Neural-network predictions for materials that may not exist (not calculations):

At the ML-r²SCAN+rVV10 level, amorphous (HfO₂)₀.₇₆₈(Al₂O₃)₀.₀₈₁(MgO)₀.₀₇₆(ZrO₂)₀.₀₇₆ (remark: a learned potential made the glass) shows a mass density (ρ) of 8.20 g/cm3.
According to ML-r²SCAN+rVV10, CaSrZr2O6 (I4mm) has an estimated E_gap of 4.09 eV.
At the ML-r²SCAN+rVV10 with HSE06 band edges level, the vanadium(110)/barium fluoride (111) interface shows a Schottky barrier Φ_n of 2.14 eV.
According to ML-r²SCAN with hybrid band edges, a film of a-Ba₀.₆Sn₀.₄O₁.₄ on Si₃Ge (remark: a learned potential made the glass; this method failed a lab check) has a ΔE_c (Ba₀.₆Sn₀.₄O₁.₄ minus Si₃Ge) of 0.54 eV.
According to ML-r²SCAN, ordered Ga₀.₅Al₀.₅I₂ (Pnna) has a K_0 of 8.1 GPa.
At the ML-HSE level, Cd₃NaKO₄ (Cm) shows an estimated E_gap of 1.72 eV.
At the ML-r²SCAN+rVV10 with HSE06 band edges level, the tungsten trioxide (001)/magnesium metavanadate (101̄) heterojunction shows a valence band step from MgV₂O₆ to WO₃ of -0.38 eV.
According to ML-r²SCAN+rVV10, amorphous Ge80Zr14Ta6 oxide (remark: a learned potential made the glass) has a formation energy of -2.04 eV per atom.
At the ML-r²SCAN level, ScMo₄Zr₃ (R3̄m) shows a K_0 of 147 GPa.
At the ML-r²SCAN level, V3TcIr4 (Cmmm) shows an estimated E_gap of 0.00 eV.
At the ML-r²SCAN level, a (100) slab of Pd₁₂Mg₄B (Im3̄m) shows a meta-GGA (r2SCAN) adsorption energy for *F of -1.15 eV.
At the ML-r²SCAN on a learned potential's paths level, O vacancy diffusion in VCoMg₃₀O₃₂ (P4/mmm) (ion charge: -2, path: the easiest) shows a migration barrier E_m of 2.82 eV.
At the ML-r²SCAN level, CaPtAl2 (P3m1) shows a room-temperature resistivity of 16.4 uOhm cm.
At the ML model of a dielectric-dependent hybrid+SOC level, a LaScₓIn₁₋ₓO₃ (x = 0.25)/LaAlₓSc₁₋ₓO₃ (x = 0.25) heterostructure, strained to La₀.₅Bi₀.₅LuO₃ (001) (remark: this method failed a lab check) shows a valence band step from LaAl₀.₂₅Sc₀.₇₅O₃ to LaSc₀.₂₅In₀.₇₅O₃ of 0.02 eV.
According to ML-r²SCAN, quasi-harmonic to first order, Pd13Cd2Al3 (I-4m2) has a mean linear thermal expansion coefficient at room temperature from r2SCAN of 12.7 ppm/°C.
At the ML-r²SCAN+rVV10 level, HfH₂P₂O₆ (P3̄m1) shows a heat of formation of -2.34 eV per atom.